Estimated by a model fitted to DFT

A sodium atom at an interstitial site beside hafnium substituting for zirconium in monoclinic ZrO2 (space group P21/c) was studied in estimated HSE06, where its binding energy at E_F = the conduction band's bottom equals 0.08 eV. B replacing a Hf atom next to P replacing an O atom in HfO2 (space group Pca21) was studied in ML-HSE06, where its binding energy of the 0 complex equals 2.44 eV.